Rough figures, taken from calculations and perturbed at random

Q: What does approximate HSE06 give for an aluminum atom occupying a hafnium site paired with a Si_Hf substitution in monoclinic HfO2 in P21/c (remark: the host may rearrange around Al_Hf–Si_Hf(+1))?
A: The complex binding energy, Al_Hf(0) + Si_Hf(+1) → Al_Hf–Si_Hf(+1) is 0.53 eV.

Task: estimate the approximate HSE06 result for Mg substituting for Al directly beside Zn occupying one Al site in wurtzite AlN.
Answer: E_B (neutral) 0.3 eV

Q: What does approximate HSE06 give for N occupying one S site immediately neighbouring C occupying one S site in bulk 2H-WS2?
A: The binding energy when E_F lies at mid-gap is 0.69 eV.

Task: estimate the approximate HSE06 result for a complex of Ta in place of one Hf atom and an extra, interstitial O atom in Hf0.5Zr0.5O2 in hafnia's polar orthorhombic form, with Hf and Zr in alternate (001) planes (remark: the host may rearrange around Ta_Hf–O_i(+3); the host may rearrange around O_i(+2)).
Answer: binding energy associated with Ta_Hf(+1) + O_i(+2) → Ta_Hf–O_i(+3) -0.49 eV

Q: What does approximate HSE06 give for the nearest-neighbour configuration of one O atom in place of a host C atom and the C vacancy in 3C-SiC?
A: The complex binding energy for total charge +4 is -1.84 eV.

Task: estimate the approximate HSE06 result for substitutional Hf on the Ga site directly beside the N-on-O substitution in beta-Ga2O3 in C2/m.
Answer: binding energy at E_F = the host's own trapped hole's level -2.5 eV

Task: estimate the approximate HSE06 result for substitutional Ga on the Si sublattice beside C substituting for O in α-quartz SiO2 (remark: C_O–Ga_Si can rearrange into a lower defect).
Answer: binding energy (positive if they attract) (between neutral defects) 2.9 eV

Task: estimate the approximate HSE06 result for F on the O sublattice and one La atom in place of a host Hf atom on neighbouring sites in hafnon, HfSiO4 (remark: the host may rearrange around F_O–La_Hf(-2); the host may rearrange around F_O(-1)).
Answer: stabilization energy of the pair in F_O(-1) + La_Hf(-1) → F_O–La_Hf(-2) 0.21 eV

Q: What does approximate HSE06 give for the Ga_Cd-In_Cd pair in zinc-blende CdTe?
A: The pair binding energy for a Fermi level at the conduction band's bottom is -0.15 eV.

Q: What does approximate HSE06 give for a nearest-neighbor pair of an O atom occupying a C site and B at a C site in diamond (C)?
A: The binding energy (positive if they attract) (B_C(-1) + O_C(+1) → B_C–O_C(0)) is 2.44 eV.

Q: What does approximate HSE06 give for a nearest-neighbor pair of a N_O substitution and substitutional Hf on the La sublattice in A-La2O3 (remark: a level of Hf_La–N_O(-1) may be missing; a level of Hf_La(0) may be missing)?
A: The binding energy for Hf_La(0) + N_O(-1) → Hf_La–N_O(-1) is 0.76 eV.

Q: What does approximate HSE06 give for one Li atom in an interstitial position next to In on the Ga sublattice in cubic GaAs?
A: The equilibrium binding energy at mid-gap is -0.09 eV.

Q: What does approximate HSE06 give for an interstitial H atom as a nearest neighbour of a single O vacancy in monoclinic ZrO2 in P21/c?
A: The pair binding energy (v_O(+2) + H_i(+1) → v_O–H_i(+3)) is 0.05 eV.

Q: What does approximate HSE06 give for a vacant oxygen site beside substitutional boron on the beryllium sublattice in wurtzite BeO (remark: B_Be–v_O can rearrange into a lower defect)?
A: The energy gain upon B_Be(+1) + v_O(+2) → B_Be–v_O(+3) is -1.47 eV.

Task: estimate the approximate HSE06 result for the In_Si-C_i complex in diamond cubic Si in Fd-3m.
Answer: equilibrium binding energy at mid-gap 0.45 eV

Task: estimate the approximate HSE06 result for the O vacancy beside substitutional N on the O sublattice in MgO in Fm-3m.
Answer: pair binding energy for a Fermi level at the conduction band's bottom -0.24 eV